Estimates, from a fitted model

ML-estimated thermal conductivity κ [W/(m K)]:
Bi3Ho5O12, 1.76
FeNiSb, 20.1
Sb0.5As1.5S3, 1.07
In6FeGe2O9, 2.43
MnPtP, 6.0
BaTe2.1PS0.9 (P2_1/c), 0.72
YBe2Lu5O11, 2.83
Rb4In3SbTe8, 0.415
Cu3AsO4, 3.02
Zr0.45Ti0.55NiSb, 4.31
Cu3NbS3.87Se0.13, 3.67
BaNd2Se4, 1.19
Sb0.15P0.85Se4Ag2, 0.336
Sr3Si2H12S3O22, 1.07
LaAlS3, 1.66
BeAl1.85Sc0.15O4 (Pnma), 16.4